ML-r²SCAN+rVV10 predicts that the (100) surface plane of F₁₀SrTe₂ (space group C2/c, monoclinic) (from the bulk band edges) has a valence band maximum below the vacuum level of 8.02 eV. ML-HSE06 hybrid DFT gives the (100) surface of Sr4FeSe5 (space group I4) (from the bulk band edges) a valence band maximum below the vacuum level of 4.75 eV.